Crystal	Symmetry	Theory	Maximum longitudinal piezoelectric coefficient d33* [pC/N]
Cu2Ba4Te2Se3S9	P63	ML-r²SCAN+U and HSE06	7.1
ZnAg2SiSSe3	Cm	ML-r²SCAN+rVV10 and r²SCAN	5.6
NaRb3P2O7	C2221	ML-r2SCAN meta-GGA	1.0
Mo3GdBaKO12	C2	ML-r²SCAN+U and HSE06	4.7
Hf2IrPb3O9	Pmm2	ML-r2SCAN meta-GGA	26.7
VP2O7	P21	ML-r²SCAN+U and HSE06	3.9
Sr3NiHf4O12	Pm	ML-r2SCAN meta-GGA	2.1
ZnScAlTe4	I-4	ML-r²SCAN+rVV10 and r²SCAN	3.8